Within ML-r²SCAN, CaIr2O5 [Pm] is found to have a K/G of 2.31.
Within ML-r²SCAN, Sr₃Tm₃Tl₂V₃O₁₈ [No. 88] is found to have a K/G of 2.58.